# A fitted model's guesses for materials that may not exist (not calculations)

With ML-r2SCAN with HSE06's shift, we obtain for amorphous Ge₄₇Ga₁₂Sn₄₁ (remark: a learned potential made the glass; this method failed a lab check) a predicted Tauc gap of 0.28 eV.

Calculations on amorphous Al73Sr15Ca12 oxide with ML-r2SCAN with HSE06's shift (remark: a learned potential made the glass; this method failed a lab check) yield a predicted Tauc gap of 5.42 eV.

Calculations on amorphous 67B₂O₃–21.7Al₂O₃–11.3BaO (mol%) with ML-r2SCAN with HSE06's shift (remark: a learned potential made the glass; this method failed a lab check) yield a predicted Tauc gap of 7.15 eV.

Calculations on amorphous Si63Ta22Sr8Al7 oxide with ML-r2SCAN with HSE06's shift (remark: a learned potential made the glass; this method failed a lab check) yield a predicted Tauc gap of 5.33 eV.